a-Ge–Si–Se–S (8 at.% Ge, 9 at.% Si, 65 at.% Se and 18 at.% S)
functional: ML-hybrid DFT (HSE06)
remark: a learned potential made the glass
estimated E_gap (excl. tail states): 2.53 eV

amorphous gallium lanthanum aluminum oxide (La/(Ga+La+Al) = 0.37, Al/(Ga+La+Al) = 0.21)
functional: ML-hybrid DFT (HSE06)
remark: a learned potential made the glass
estimated band gap including tail states: 4.85 eV